Ti8Ge3Ru (P4/mmm) by ML-r2SCAN → stiffness coefficient c44 83.4 GPa
GaTa5Si2 (I4/mcm) by ML-r2SCAN → stiffness coefficient c44 145.7 GPa
Mo2TcSe4 (P-1) by ML-r2SCAN+rVV10 → stiffness coefficient c44 33.2 GPa
In5Rh2 (C2/m) by ML-r2SCAN → stiffness coefficient c44 44.6 GPa
PtPdRhCo (Pmmm) by ML-r2SCAN → stiffness coefficient c44 129.7 GPa
Pd3GaAl10MnSr3 (Pmm2) by ML-r2SCAN → stiffness coefficient c44 45.6 GPa
Pt3Rh4Hf (R-3m) by ML-r2SCAN → stiffness coefficient c44 108.9 GPa
Ba4Cu3Al (Pmm2) by ML-r2SCAN → stiffness coefficient c44 8.3 GPa